# Properties predicted by machine learning for possibly hypothetical materials (not first-principles results)

Task: estimate the ML-BEEF-vdW, on RPBE's structures result for the (103) surface of B₆PtIn₅ (Immm, #71).
Answer: E_ads of OH (BEEF-vdW) -0.92 eV

Q: What does ML-r²SCAN+rVV10 give for TbNiSb(110) covered by YN(100) (remark: this method failed a lab check)?
A: The ideal work of separation is 1.28 J m⁻².

Task: estimate the ML-r2SCAN meta-GGA result for In₂PtCu (P2₁/m, #11).
Answer: estimated bandgap 0.00 eV

Q: What does ML-r²SCAN+rVV10 give for Ag₂GeSnTe₄ (I4̄, #82) (temperature: 300)?
A: The direction-averaged phonon thermal conductivity of the isotopically pure crystal at 300 K from the Boltzmann transport equation with r2SCAN is 0.53 W m⁻¹ K⁻¹.